Machine-learning estimates, not calculations

{"compound": "cubic YPtSb(110) on trigonal CaIr2P2(10-10)", "method": "estimated r2SCAN+rVV10", "separation work [J m⁻²]": 1.9}
{"compound": "orthorhombic TaB(010) on hexagonal GaN(10-10)", "method": "estimated r2SCAN+rVV10", "remark": "this method failed a lab check: work of separation", "separation work [J m⁻²]": 3.6}
{"compound": "tetragonal FePd(101) on monoclinic Ga4GeO8(20-1)", "method": "estimated r2SCAN+rVV10", "remark": "this method failed a lab check: work of separation", "separation work [J m⁻²]": 0.8}
{"compound": "orthorhombic Cr3C(010) on hexagonal Ni3N(0001)", "method": "estimated r2SCAN+rVV10", "separation work [J m⁻²]": 5.7}
{"compound": "hexagonal NbSe2(0001) on cubic BAs(111)A", "method": "estimated r2SCAN+rVV10", "remark": "this method failed a lab check: work of separation", "separation work [J m⁻²]": 1.7}
{"compound": "tetragonal BaHI(001) on GaSe(0001) (P-6m2)", "method": "estimated r2SCAN+rVV10", "separation work [J m⁻²]": 0.2}
{"compound": "tetragonal Ba2ZrS4(001) on cubic Cs2TeBr6(100)", "method": "estimated r2SCAN+rVV10", "separation work [J m⁻²]": 0.2}
{"compound": "orthorhombic CrB(010) on cubic Co2MnSi(111)", "method": "estimated r2SCAN+rVV10", "separation work [J m⁻²]": 5.2}
{"compound": "hexagonal Co(10-10) on cubic LuMg(111)", "method": "estimated r2SCAN+rVV10", "separation work [J m⁻²]": 3.4}
{"compound": "Ag(001) on wurtzite-type BeO(10−10)", "method": "estimated r2SCAN+rVV10", "remark": "this method failed a lab check: a work of adhesion's change between two substrates", "ideal work of separation (W_sep) [J m⁻²]": 0.6}
{"compound": "monoclinic Hf2Te(001) on cubic VIr3(100)", "method": "estimated r2SCAN+rVV10", "separation work [J m⁻²]": 2.9}
{"compound": "cubic Ti3AlC(110) on cubic YZn(100)", "method": "estimated r2SCAN+rVV10", "separation work [J m⁻²]": 3.4}
{"compound": "cubic Li(111) on orthorhombic TaB(001)", "method": "estimated r2SCAN+rVV10", "separation work [J m⁻²]": 2.6}
{"compound": "cubic NdZn(100) on tetragonal Zr3GeO8(001)", "method": "estimated r2SCAN+rVV10", "remark": "this method failed a lab check: work of separation", "separation work [J m⁻²]": 2.9}
{"compound": "tetragonal Zr2Ni(110) on orthorhombic Cu3Al(100)", "method": "estimated r2SCAN+rVV10", "separation work [J m⁻²]": 3.5}
{"compound": "tetragonal NiF2(110) on cubic Na2S(110)", "method": "estimated r2SCAN+rVV10", "separation work [J m⁻²]": 1.1}
{"compound": "R3c BiFeO3(11-20) on Fd-3m MgAl2O4(110)", "method": "estimated r2SCAN+rVV10", "separation work [J m⁻²]": 3}
{"compound": "cubic FeNi3(110) on cubic InP(110)", "method": "estimated r2SCAN+rVV10", "remark": "this method failed a lab check: work of separation", "separation work [J m⁻²]": 2.9}
{"compound": "cubic Au(110) on orthorhombic CoB(210)", "method": "estimated r2SCAN+rVV10", "separation work [J m⁻²]": 2.7}
{"compound": "hexagonal YB2(10-11) on cubic Mg2Sn(110)", "method": "estimated r2SCAN+rVV10", "remark": "this method failed a lab check: work of separation", "separation work [J m⁻²]": 1.8}
{"compound": "Re(0001) on rock salt-type SrO(001)", "method": "estimated r2SCAN+rVV10", "remark": "this method failed a lab check: a work of adhesion's change between two substrates", "ideal work of separation (W_sep) [J m⁻²]": 1}
{"compound": "C2/m Pt3Si(11-1) on P63mc AlN(11-20)", "method": "estimated r2SCAN+rVV10", "remark": "this method failed a lab check: work of separation", "separation work [J m⁻²]": 2.6}
{"compound": "cubic Ac(111) on orthorhombic YSi(010)", "method": "estimated r2SCAN+rVV10", "separation work [J m⁻²]": 1.5}
{"compound": "Pnma Ni2Si(100) on Cmcm NaAlF4(010)", "method": "estimated r2SCAN+rVV10", "remark": "this method failed a lab check: work of separation", "separation work [J m⁻²]": 0.5}